ML estimates for real and hypothetical materials (not calculations).

formula & symmetry & case & theory & remark & result \\
\hline
NiMn$_{4}$Li$_{2}$CO$_{13}$ & P2$_{1}$ & - & an ML model of an optimally tuned hybrid with spin-orbit coupling & - & estimated bandgap energy 2.69 eV \\
LiAlS2 & I-42d & Li on Al's site, in the growth that favours it most & ML-r2SCAN with HSE06 band edges & further charges may be stable & E$_{form}$ (E$_{F}$ at midgap) 1.23 eV \\
lead scandium selenide PbSc$_{2}$Se$_{4}$ & Pnma & - & ML-r2SCAN+rVV10 & - & shear modulus 31.2 GPa \\
Mg-Pd-Bi compound MgPdBi$_{2}$ & P$\bar{3}$m1 & - & ML-DFT (r2SCAN) & - & estimated bandgap energy 0.00 eV \\
(10$\bar{1}$)-oriented FrAt$_{2}$ surface & C2/m & - & an ML model of the study of adsorption in HSE06 (starting from r2SCAN+rVV10's structures) & - & adsorption energy E$_{ads}$ of CO calculated with the HSE06 hybrid functional -0.10 eV \\
Zr-Mn-Ga compound ZrMnGa$_{5}$ & Cmmm & (010) surface plane & ML-DFT (r2SCAN) & - & surface energy σ 1.14 J m-2 \\
ZnPbSiO$_{4}$ & Pna2$_{1}$ & O-site H, at the defect's most favorable μ limit & ML-r2SCAN with HSE06 band edges & further charges may be stable & E$_{form}$ (E$_{F}$ at midgap) 0.98 eV \\
amorphous SiO$_{2}$/HfO$_{2}$ gate stack with 75% Sc–25% Y oxide dipole layer & - & - & ML-DFT (r2SCAN) & a learned potential made the glass; this method failed a lab check; the HfO2 is largely crystalline & ΔV$_{th}$ -0.188 V \\
Cs2Se & P-3m1 & (11-20) surface & ML-r2SCAN+rVV10 & - & ionization potential (IP) 2.96 eV \\
strontium titanium nitride SrTiN$_{2}$ & P4/nmm & Ti-site Al, at the defect's most favorable μ limit & ML-r2SCAN with HSE06 band edges & further charges may be stable & E$_{form}$ (E$_{F}$ at midgap) 1.32 eV \\
WTc4 & I4/m & - & ML-DFT (r2SCAN) & - & shear modulus 120 GPa \\
copper cobalt fluoride CuCoF$_{3}$ & Pmma & - & ML-r2SCAN+U & - & effective mass of electrons 0.90 m₀ \\
CdP4 & P21/c & - & ML-r2SCAN+rVV10 & - & bulk modulus B 65 GPa \\
Al2TiMoO8 & P42/nmc & (212) surface plane, from the bulk band edges & ML-hybrid DFT (HSE06) & - & ionization potential (IP) 8.34 eV \\
Ba3Pd7Au8 & I4mm & - & ML-DFT (r2SCAN) & - & estimated bandgap energy 0.00 eV \\
KTaO$_{3}$ (110) [Pm$\bar{3}$m] contacted by Zr$_{2}$Si (211) [I4/mcm] & - & - & ML-r2SCAN+rVV10 with HSE06 band edges & this method failed a lab check & barrier height Φ$_{Bn}$ -0.26 eV \\
Ga2SnO3 & P-1 & - & ML-r2SCAN+rVV10 & - & shear modulus 34.6 GPa \\
single-layer HfS$_{2}$ on a ZrSiSe electrode & - & - & ML-r2SCAN+rVV10 with HSE06 band edges & this method failed a lab check & barrier height Φ$_{Bn}$ 0.29 eV \\
a-B$_{0.48}$Zn$_{0.34}$Nb$_{0.18}$O$_{1.51}$ & - & - & ML-r2SCAN+rVV10 & a learned potential made the glass & ρ 3.83 g/cm³ \\
CuZnGaSe3 & Cm & Cu vacancy & ML-r2SCAN with HSE06 band edges & further charges may be stable & E(0/-1) - E$_{VBM}$ 0.06 eV \\
radium bismuth sulfide Ra$_{5}$Bi$_{2}$S$_{2}$ & P4/mmm & (110) surface plane & ML-r2SCAN+rVV10 & - & surface energy σ 0.45 J m-2 \\
calcium tin telluride Ca$_{3}$SnTe$_{4}$ & Cmmm & Ca-site La & an ML model of the study of a defect (r2SCAN, against HSE06's band edges) & further charges may be stable & ΔE$_{f}$ of the defect at midgap under optimal growth conditions for its formation 0.27 eV \\
Zn$_{2}$La$_{6}$O$_{6}$Te$_{2}$Se$_{3}$ & R$\bar{3}$ & - & ML-DFT (r2SCAN) & - & shear modulus 36.7 GPa \\
Rh$_{4}$Bi$_{6}$Br$_{6}$N$_{5}$Cl$_{9}$ & Pmmn & - & ML-hybrid DFT (HSE06) & - & high-frequency dielectric constant 5.95 \\